Q: What does ML-r²SCAN give for Y2Sc4Zn3Si6 [C2]?
A: The Re(ε) at 633 nm is 4.6.

Q: What does ML-r2SCAN+rVV10 give for Y6BiSb2Se3 [C2/m]?
A: The universal anisotropy index A^U is 1.29.

Q: What does ML-r²SCAN give for SmSbO4 [P4/mmm]?
A: The bulk modulus divided by modulus of rigidity is 2.10.

Task: estimate the ML-r2SCAN+rVV10 result for P6/mmm LaCu2(0001) on P4/mmm NbIr(101).
Answer: CPD -0.07 eV

Task: estimate the ML-r2SCAN with HSE06 band edges result for AuCu on c-BN(001) (remark: this method failed a lab check).
Answer: φBp 2.52 eV

Q: What does ML-r2SCAN+rVV10 give for CaScAgTe3 [P2_1/m] (calculated at 300 K)?
A: The constant-volume heat capacity is 1.43 MJ/(m³ K).

Q: What does ML-r2SCAN+SOC give for K10O4S [C2]?
A: The conduction-band spin-splitting constant α is 0.0576 eV Å.

Q: What does ML-r²SCAN give for a neutral Zr vacancy in Zr4MnN2 [I4/mcm] (Zr-rich)?
A: The unrelaxed formation energy E_f is 4.17 eV.